Estimates from a network trained on simulations for possibly hypothetical materials (not simulated directly):

According to ML-r2SCAN meta-GGA, the (11-23) surface plane of Nb9Rh2Sb (#165) has an electron work function of 3.88 eV.
According to ML-r2SCAN meta-GGA, the (010) surface plane of FIn4As2 (#65) has an electron work function of 4.20 eV.